Machine-learning estimates, not calculations

With ML-predicted DFT-HSE06, we obtain for the aluminum-sodium pair (Al_Zr–Na_Zr) in HZO (space group Pc) (long-range-ordered alloy) (remark: shallow levels aren't counted) a charge-state transition level (-2/-1) referenced to the VBM of 1.35 eV.
With ML-DFT-HSE06, we obtain for the arsenic-calcium pair (As_Y–Ca_Y) in cubic yttrium oxide a pairing energy for (As_Y-Ca_Y)•• from As_Y•• + Ca_Y× (> 0 is attractive) of 0.67 eV.
Calculations on vacancy-assisted diffusion of substitutional iron on scandium sites in scandium oxide (space group Ia-3) (bixbyite, -1 charge state) with estimated DFT-r2SCAN yield a migration barrier of 2.66 eV.
Calculations on the carbon-nitrogen pair (C_Al–N_i) in aluminum nitride with surrogate DFT-HSE06 yield a pairing energy for Fermi energy at mid-gap (> 0 is attractive) of 3.46 eV.